Estimates for ideal, clean interfaces

the TiSi (110) (Pnma)/NbTe₂ (101̄) (C2/m) interface was studied in estimated r2SCAN+rVV10, where its work per unit area to separate the interface into two free surfaces equals 0.96 J m⁻².